Calculated results with some random noise added

Crystal, Symmetry, Case, Functional, Result
monoclinic zirconia, P21/c, N-Ca pair (N_O–Ca_Zr), approximate HSE, binding energy (positive if they attract) (Ca_Zr(-2) + N_O(-1) → Ca_Zr–N_O(-3)) -0.51 eV
corundum (alumina), -, Hf-Ge pair (Hf_Al–Ge_Al), approximate HSE, binding energy (positive if they attract) (Ge_Al(-1) + Hf_Al(-1) → Ge_Al–Hf_Al(-2)) 1.46 eV
orthorhombic hafnium oxide, Pca21, O-H pair (O_i–H_i), approximate HSE, binding energy (positive if they attract) (H_i(-1) + O_i(-2) → H_i–O_i(-3)) 0.17 eV
low quartz (silica), -, Ge-Ga pair (Ge_Si–Ga_Si), approximate HSE, binding energy (positive if they attract) (Ga_Si(0) + Ge_Si(0) → Ga_Si–Ge_Si(0)) 0.05 eV
4H-silicon carbide, -, complex of a vanadium-for-Si substitution and a Mg-for-Si substitution, approximate HSE, binding energy (positive if they attract) (Mg_Si(-2) + vanadium_Si(0) → Mg_Si–vanadium_Si(-2)) 0.07 eV
hexagonal gallium nitride, -, Si-F pair (Si_Ga–F_N), approximate HSE, binding energy (positive if they attract) (F_N(0) + Si_Ga(+1) → F_N–Si_Ga(+1)) -0.48 eV
zinc-blende GaAs, F-43m, Ga on As's site next to Ga on As's site, approximate HSE, binding energy (positive if they attract) (Ga_As(-1) + Ga_As(0) → Ga_As–Ga_As(-1)) 0.85 eV
cubic indium oxide, -, Ti-N pair (Ti_In–N_O), approximate HSE, binding energy (positive if they attract) (N_O(-1) + Ti_In(+1) → N_O–Ti_In(0)) 0.55 eV